Estimates, from a fitted model

For each compound: ML-estimated longitudinal sound velocity [km/s]; ML-estimated bulk modulus [GPa]; ML-estimated point of fusion [kelvin]; ML-estimated volume per atom [Å³]
Co2H12O14WZn2 5.0 66 787 8.45
Al2Be6O10 11 199 1984 8.01
La3Si2 4.1 56 1658 28.3
Zn2SiS4 5.3 60 1435 20.4
TiZnSb2Pt2 4.2 124 1335 19.71
tetragonal Ce2N2Te (No. 139) 4.6 92 2005 20.3
EuI3 (europium(III) iodide) 2.3 17.0 841 39.8
MnMo3OP 6.2 214 1608 13.19